Estimated by a model fitted to DFT

Within ML-r²SCAN+rVV10, a film of rhombohedral LaAlO₃(011̄2) on Cu₂ZnSnS₄(001) is found to have a work of separation of 1.46 J/m^2. a film of fcc Co(110) on PtGe₂(010) was studied in ML-r²SCAN+rVV10, where its work of separation equals 3.04 J/m^2. P213 RhSi(110) on P-6m2 GaSe(0001) was studied in ML-r²SCAN+rVV10 (remark: this method failed a lab check: work of separation), where its work of separation equals 0.32 J/m^2. a film of Ti₂GaC(0001) on YbIn(111) was studied in ML-r²SCAN+rVV10, where its work of separation equals 3.02 J/m^2. Within ML-r²SCAN+rVV10, a film of Dy(0001) on Mg₂Ge(110) (remark: this method failed a lab check: work of separation) is found to have a work of separation of 1.83 J/m^2. a film of Mo₂N(001) on MgF₂(100) was studied in ML-r²SCAN+rVV10 (remark: this method failed a lab check: work of separation), where its work of separation equals 0.94 J/m^2. the Si-ended CoSi(111)–Zr(0001) interface was studied in ML-r²SCAN+rVV10 (remark: this method has passed no lab check, and failed one on pairs that react), where its work of separation equals 4.66 J/m^2. a film of Ni₃S₂(011̄2) on V(110) was studied in ML-r²SCAN+rVV10, where its work of separation equals 4.11 J/m^2. a film of GaP(110) on Cu₂SnS₃(010) was studied in ML-r²SCAN+rVV10, where its work of separation equals 1.73 J/m^2. Within ML-r²SCAN+rVV10, a film of Ta₂Ni(110) on cubic CdS(100) (remark: this method failed a lab check: work of separation) is found to have a work of separation of 2.9 J/m^2. Fm-3m Ir(111) on P21/m ZrSe3(001) was studied in ML-r²SCAN+rVV10 (remark: this method failed a lab check: work of separation), where its work of separation equals 1.48 J/m^2. a film of PrN(100) on ZnAl₂O₄(100) was studied in ML-r²SCAN+rVV10, where its work of separation equals 1.97 J/m^2.